Estimates for ideal, clean interfaces

ML-predicted r²SCAN+rVV10 gives B2 TbMg(100) grown on A15 Nb3Au(100) a W_sep of 3.4 J/m².

ML-predicted r²SCAN+rVV10 gives Na(110) on ZrO2(110) (polar orthorhombic hafnia structure) (remark: this method failed a lab check: a work of adhesion's change between two substrates) a W_sep of 0.8 J/m².

ML-predicted r²SCAN+rVV10 predicts that tetragonal TiGa3(001) grown on cubic HoTe(100) has a W_sep of 1.6 J/m².

ML-predicted r²SCAN+rVV10 gives cubic Fe(111) grown on cubic SrF2(110) (remark: this method failed a lab check: work of separation) a W_sep of 0.6 J/m².

ML-predicted r²SCAN+rVV10 gives L12 HfIr3(111) grown on monoclinic Nb2O5(100) (remark: this method failed a lab check: work of separation) a W_sep of 2.1 J/m².

ML-predicted r²SCAN+rVV10 predicts that monoclinic Pt3Si(110) grown on layered antiperovskite Na4OI2(001) (remark: this method failed a lab check: work of separation) has a W_sep of 0.6 J/m².

ML-predicted r²SCAN+rVV10 gives tetragonal PbClF(001) grown on ilmenite-type CaSnO3(01-12) a W_sep of 0.8 J/m².

ML-predicted r²SCAN+rVV10 predicts that orthorhombic BaTiO3(100) grown on β-YSF(10-10) has a W_sep of 0.6 J/m².

ML-predicted r²SCAN+rVV10 gives hexagonal Nd(0001) grown on hexagonal LiO(10-12) (remark: this method failed a lab check: work of separation) a W_sep of 6 J/m².

ML-predicted r²SCAN+rVV10 gives bcc Ta(110) grown on perovskite PrScO3(100) (remark: this method failed a lab check: work of separation) a W_sep of 2.3 J/m².

ML-predicted r²SCAN+rVV10 gives I4/mcm Ir3Si(101) on Pm-3m VIr3(111) a W_sep of 5.6 J/m².

ML-predicted r²SCAN+rVV10 gives cubic Ca(100) grown on cubic HfO2(110) (remark: this method failed a lab check: work of separation) a W_sep of 1.7 J/m².